Values estimated by a neural network for materials that may not exist (not calculations):

[ML-DFT (r2SCAN)] CaGa2MgRh2 (space group No. 164): CIE L* = 82
[ML-DFT (r2SCAN)] As4Ba2NbPt4Ta (space group No. 10): CIE L* = 73
[ML-DFT (r2SCAN)] La2SnAu3Al4 (space group P-4m2): CIE L* = 78
[ML-DFT (r2SCAN)] CuPt4Y5 (space group No. 123): CIE L* = 75
[ML-DFT (r2SCAN)] AgLi4Si3Y2 (space group No. 115): CIE L* = 72
[ML-DFT (r2SCAN)] In9Sr3Zn2 (space group No. 71): CIE L* = 85
[ML-DFT (r2SCAN)] CoPdTm (space group No. 189): CIE L* = 79
[ML-DFT (r2SCAN)] Zr6Ir3Au2 (space group C2/m): CIE L* = 77
[ML-DFT (r2SCAN)] AgGe3P4 (space group Pmn21): CIE L* = 69
[ML-DFT (r2SCAN)] ordered In0.25Al0.75Bi (space group No. 121): CIE L* = 73
[ML-DFT (r2SCAN)] Zr3NiGa3 (space group C2/m): CIE L* = 73
[ML-DFT (r2SCAN)] Ca3LaPt4 (space group No. 123): CIE L* = 83